Neural-network predictions.

F-43m NbRuSb(110) on Fm-3m SnTe(110) / ML-r2SCAN+rVV10 / shortest nearest-neighbour distance across the interface 2.71 Å
YAg (110)/Si (100) / ML-r2SCAN+rVV10 / shortest nearest-neighbour distance across the interface 2.58 Å
NbAs2 (001)/WC (10-10) / ML-r2SCAN+rVV10 / shortest nearest-neighbour distance across the interface 2.03 Å
Fm-3m TiN(100) on F-43m ZnTe(110) / ML-r2SCAN+rVV10 / shortest nearest-neighbour distance across the interface 2.95 Å
SrIn2O4 (100)/hexagonal BN (0001), fit 2 / ML-r2SCAN+rVV10 / shortest nearest-neighbour distance across the interface 1.90 Å
AgCl (100)/cubic La2O3 (110) / ML-r2SCAN+rVV10 / shortest nearest-neighbour distance across the interface 2.21 Å
Pnna GeAsSe(001) on I-42d AgAlTe2(101) / ML-r2SCAN+rVV10 / shortest nearest-neighbour distance across the interface 2.83 Å
P-4m2 AlInAs2(100) [zincblende (110)] on P63/mmc MoSe2(0001) / ML-r2SCAN+rVV10 / shortest nearest-neighbour distance across the interface 3.44 Å
F-43m GaAs(110) on Pna21 MgSiN2(100) / ML-r2SCAN+rVV10 / shortest nearest-neighbour distance across the interface 1.90 Å
F-43m AlSb(110) on Pnnm CaBr2(010) / ML-r2SCAN+rVV10 / shortest nearest-neighbour distance across the interface 2.43 Å
ZnPtF6 (01-12)/ZnSnSb2 (110) / ML-r2SCAN+rVV10 / shortest nearest-neighbour distance across the interface 1.98 Å
P-43m Cu3NbSe4(100) on I-42d CuGaS2(110) / ML-r2SCAN+rVV10 / shortest nearest-neighbour distance across the interface 2.21 Å
MgO (100)/CaSnF6 (01-12), fit 2 / ML-r2SCAN+rVV10 / shortest nearest-neighbour distance across the interface 2.08 Å
P21/c Bi2O3(010) on P21 HfZrO4(102) [ferroelectric hafnia (210)] / ML-r2SCAN+rVV10 / shortest nearest-neighbour distance across the interface 2.01 Å
Cmcm V2B3(010) on R-3c LaAlO3(10-14) / ML-r2SCAN+rVV10 / shortest nearest-neighbour distance across the interface 1.89 Å
FeGa3 (111)/SrAgP (0001), fit 2 / ML-r2SCAN+rVV10 / shortest nearest-neighbour distance across the interface 2.39 Å
Pt2Si3 (0001)/BaSi2O5 (100), fit 2 / ML-r2SCAN+rVV10 / shortest nearest-neighbour distance across the interface 1.81 Å
Immm RbO(011) on I-42d AgInSe2(110) / ML-r2SCAN+rVV10 / shortest nearest-neighbour distance across the interface 3.31 Å
Fm-3m Ni(100) on Pm-3m KZnF3(100) / ML-r2SCAN+rVV10 / shortest nearest-neighbour distance across the interface 2.10 Å
I41/amd Sn(110) on P21 HfZrO4(001) [ferroelectric hafnia (100)] / ML-r2SCAN+rVV10 / shortest nearest-neighbour distance across the interface 2.26 Å
InAs (110)/SrS (100) / ML-r2SCAN+rVV10 / shortest nearest-neighbour distance across the interface 2.73 Å
CaSO4 (100)/Sc2Te3 (001) / ML-r2SCAN+rVV10 / shortest nearest-neighbour distance across the interface 2.21 Å
Pbam PbZrO3(100) on R-3c LaAlO3(10-14) / ML-r2SCAN+rVV10 / shortest nearest-neighbour distance across the interface 2.02 Å
F-43m BeTe(110) on Pm-3m FeNi3(111) / ML-r2SCAN+rVV10 / shortest nearest-neighbour distance across the interface 2.13 Å
TiO2 (100) [P42/mnm]/Li2ZrF6 (10-10) / ML-r2SCAN+rVV10 / shortest nearest-neighbour distance across the interface 1.95 Å
BaHBr (101)/Cu2O (110) / ML-r2SCAN+rVV10 / shortest nearest-neighbour distance across the interface 1.80 Å
Imma MgB7(011) on P21/c Ca3WO6(001), fit 3 / ML-r2SCAN+rVV10 / shortest nearest-neighbour distance across the interface 1.45 Å
RbLuO2 (10-14)/Si (111) / ML-r2SCAN+rVV10 / shortest nearest-neighbour distance across the interface 1.70 Å
IrGe4 (0001)/Al (111) / ML-r2SCAN+rVV10 / shortest nearest-neighbour distance across the interface 2.51 Å
P-3m1 Ag2F(10-10) on Ibam SiS2(010) / ML-r2SCAN+rVV10 / shortest nearest-neighbour distance across the interface 2.62 Å
YOF (01-12)/CaO (100) / ML-r2SCAN+rVV10 / shortest nearest-neighbour distance across the interface 2.28 Å
R-3m Ba3As2O8(01-12) on P-4m2 InGaP2(001) [zincblende (100)] / ML-r2SCAN+rVV10 / shortest nearest-neighbour distance across the interface 1.99 Å